Output of a DFT surrogate for real and hypothetical materials (not calculations):

ML-r2SCAN run on monoclinic Ti3NbAl2Ga2 (#9) finished: formation energy = -0.45 eV per atom
ML-r2SCAN run on monoclinic CaGa5Si3 (#12) finished: formation energy = -0.15 eV per atom
ML-r2SCAN+U+rVV10 run on monoclinic MgMn3TiO8 (#8) finished: formation energy = -2.40 eV per atom
ML-r2SCAN run on Ti3Mn2FeSi3 (Amm2) finished: formation energy = -0.63 eV per atom